Predictions of a model fitted to DFT for known or invented materials (not first-principles results)

With ML-DFT-PBEsol, we obtain for the (221) surface of TiGa2Ge (P4/mmm) a surface energy of 0.84 J/m2.